Estimates, from a fitted model

Columns: ML-estimated bandgap [eV]; ML-estimated volume per atom V₀ [Å³]; ML-estimated hardness [GPa]
SrMn2H8Os: 2.10 10.10 3.60
Sr2Ni1.3Mo0.7O6: 1.60 11.98 8.5
SmKSe4: 1.63 28.0 1.75
KCdGaSe3: 2.41 28.3 1.27
Ca2.19Lu1.81Bi3: 0.15 30.0 2.14
NdHgSe3Ag: 1.49 25.2 1.29
B2Mn2Se2O3: 2.90 16.19 3.70
Re3Se3.92S0.08F: 1.45 21.2 3.01
CrAgCl2: 2.30 21.0 0.96
RbDy(SO3)2: 5.66 16.05 2.98
RbScTe2: 1.70 33.6 1.46
B0.8Bi1.2O3: 3.31 13.23 4.55
Hf2AgSbS10: 1.87 23.1 2.49
Lu2Mn4As4C4O11: 3.02 15.58 4.03
Ag2NiMnO4: 1.21 11.61 5.3
GaP0.2N0.8 (P63mc): 2.60 12.95 13.5